Calculated results with some random noise added

At the approximate HSE level, N on O's site in alpha-quartz SiO2 (P3221) shows a (+/0) CTL above the VBM of 1.22 eV.
At the approximate HSE level, a Si–Si defect pair (Si_Hf–Si_Hf) in m-hafnia (remark: some electrons of Si_Hf–Si_Hf(-4) may be the host's own; Si_Hf–Si_Hf(-4) may not be converged) shows a (2-/4-) CTL above the VBM of 5.45 eV.
According to approximate HSE, a C–C defect pair (C_O–C_O) in ordered Hf0.5Zr0.5O2 (Pc) (ordered arrangement of the alloy atoms) (remark: a level of C_O–C_O may be missing) has a (2+/0) CTL above the VBM of 2.98 eV.
According to approximate HSE, a Zn–Zn defect pair (Zn_In–Zn_In) in cubic indium(III) oxide (remark: the host may rearrange around Zn_In–Zn_In(+1)) has a (+/0) CTL above the VBM of 0.15 eV.
At the approximate HSE level, S on C's site next to interstitial F in 4H-SiC (P63mc) shows a (+/0) CTL above the VBM of 2.59 eV.
According to approximate HSE, an Y–Ge defect pair (Y_Al–Ge_Al) in alpha-aluminum oxide has a (+/-) CTL above the VBM of 5.71 eV.
According to approximate HSE, a vacancy–Mg defect pair (v_O–Mg_Zr) in monoclinic zirconium dioxide (P21/c) (remark: the host may rearrange around Mg_Zr–v_O(+2)) has a (2+/0) CTL above the VBM of 0.84 eV.